All values below are estimates from a machine-learned model of what the named method would give, not calculations or measurements. Some random noise has been added.

Density functional theory with surrogate HSE puts the binding energy Eb (neutral defects, positive = bound) for palladium at an interstitial site complexed with tantalum at an interstitial site in zinc-blende SiGe (alloy with ordered site occupancy) at 0.69 eV.
Turning to the complex formed when one B atom in an interstitial position joins the vacancy-centred Ga2V cluster in diamond cubic Si (Fd-3m) (remark: all defects neutral), the surrogate HSE stepwise interstitial binding energy amounts to 5.7 eV.
Within surrogate HSE, the pair binding energy (positive = bound) for neutral defects for an Al–Sc defect pair (Al_i–Sc_Ge) in zinc-blende SiGe (long-range-ordered alloy) comes to 3.8 eV.
Result for a complex of a substitutional Ta impurity and interstitial C in diamond-cubic Ge, surrogate HSE level, binding energy (positive if they attract) (between neutral defects): about 2.9 eV.
